Predictions of a model fitted to DFT for real and hypothetical materials (not simulated directly):

rhombohedral Sc₆MoO₁₂ (R3̄), neutral vacancy on the oxygen sublattice (VO), O-rich conditions | ML-r2SCAN | formation energy: 4.58 eV